crystal, method, remark, n-type Schottky barrier height [eV]
I4/mmm In(101) on I-42d MgSiAs2(101), ML-r2SCAN+rVV10 with HSE06 band edges, this method failed a lab check, 0.9
"Fm-3m Cu(110) on R-3m NaYS2(10-14), fit 2", ML-r2SCAN+rVV10 with HSE06 band edges, this method failed a lab check, 0.6